Calculated results with some random noise added

When Zr on Hf's site next to interstitial F in monoclinic HfO2 (space group P21/c) is calculated with approximate HSE06 (remark: Zr_Hf–F_i can rearrange into a lower defect; F_i can rearrange into a lower defect), the association energy for (Zr_{Hf}-F_{i})^- from Zr_{Hf}^0 + F_{i}^- (energy cost of separating the pair) is 0.21 eV. When a fluorine-for-oxygen substitution adjacent to hydrogen in an interstitial position in bixbyite In2O3 is calculated with approximate HSE06, the association energy for (F_{O}-H_{i})^2+ from F_{O}^+ + H_{i}^+ (energy cost of separating the pair) is -0.34 eV.